Surrogate-model predictions

ML-estimated r2SCAN+rVV10 run on BaNiO₃(11-20) covered by V₃Si(100) (remark: this method failed a lab check: work of separation) finished: work of separation = 4.47 J m⁻²
ML-estimated r2SCAN+rVV10 run on Ge₂ON₂(010) covered by c-BN(110) finished: work of separation = 1.29 J m⁻²
ML-estimated r2SCAN+rVV10 run on PbI₂(0001) [4H polytype] covered by BaO(100) finished: work of separation = 0.24 J m⁻²
ML-estimated r2SCAN+rVV10 run on FeAl₆(100) covered by LaNi₂(110) finished: work of separation = 3.1 J m⁻²
ML-estimated r2SCAN+rVV10 run on SiO₂(001) (I-42d) covered by LuN(100) finished: work of separation = 2.93 J m⁻²
ML-estimated r2SCAN+rVV10 run on AlInP₂(100) [zincblende (110)] covered by Cu₂HgGeS₄(001) finished: work of separation = 0.62 J m⁻²
ML-estimated r2SCAN+rVV10 run on Sr₃SnO(100) covered by MgAu(100) finished: work of separation = 1.74 J m⁻²
ML-estimated r2SCAN+rVV10 run on PdSi(101) covered by Pt₂Si(100) finished: work of separation = 2.59 J m⁻²
ML-estimated r2SCAN+rVV10 run on Ba₅Ta₄O₁₅(0001) covered by NiAl(110) (remark: this method failed a lab check: work of separation) finished: work of separation = 0.4 J m⁻²
ML-estimated r2SCAN+rVV10 run on MgPSe₃(0001) covered by LaTe(100) (remark: this method failed a lab check: work of separation) finished: work of separation = 1.17 J m⁻²
ML-estimated r2SCAN+rVV10 run on NdZn(111) covered by Cr₃Si(100) finished: work of separation = 3.14 J m⁻²
ML-estimated r2SCAN+rVV10 run on SnO(001) covered by cubic C(100) finished: work of separation = 2.81 J m⁻²
ML-estimated r2SCAN+rVV10 run on BaH₂(001) covered by ScPd₃(100) (remark: this method failed a lab check: work of separation) finished: work of separation = 1.74 J m⁻²
ML-estimated r2SCAN+rVV10 run on film of Al(001) on Pd-ended PdCoO₂(0001) (remark: this method has passed no lab check, and failed one on pairs that react) finished: work of separation = 5.42 J m⁻²
ML-estimated r2SCAN+rVV10 run on film of Ce(001) on BeO(10−10) (remark: this method failed a lab check: a work of adhesion's change between two substrates) finished: work of separation = 0.89 J m⁻²
ML-estimated r2SCAN+rVV10 run on LiTl(110) covered by TiIr₃(111) finished: work of separation = 2.87 J m⁻²